To the reader: each result here is what a machine-learned model estimates the named functional would give, not a calculation or measurement. Some random noise has been added.

This section concerns the interface between Zn(0001) and CrB-type TaB(111) containing Si at 8.6 atoms per nm² (remark: this method has passed no lab check, and failed one on pairs that react), whose relaxed adhesion energy (work per area to split the interface, minimized over which surface keeps the impurity) in ML-predicted r2SCAN+rVV10 is 1.2 J/m².
ML-predicted r2SCAN puts the solute segregation energy (energy with the dopant at its preferred interface site less that with it in the semiconductor) for the Zr_i defect where TaGe2 meets Si(110) (remark: an idealized interface) at -3.15 eV.
Method: ML-predicted HSE06; property: binding energy (cost of moving the two defects far apart, all species neutral); structure: a substitutional W atom next to S on the Si sublattice in Si (Fd-3m); value: 1.9 eV.
ML-predicted HSE06 pairing energy (isolated neutral defects minus neutral pair, positive if bound) for a single Co interstitial and Pt occupying one Hf site in adjacent positions in the Hf0.5Zr0.5O2 in hafnia's polar orthorhombic form, with Hf and Zr in alternate (001) planes lattice: 4.96 eV.
In this work, the work of separation (relaxed, with the impurity staying on whichever surface gives the lower energy) for the Rh(111)/rutile-type MgF2(101) stack with 3.0e14 atoms/cm² of H between the layers (remark: not checked against measurements) at the ML-predicted r2SCAN level is 0.2 J/m2.
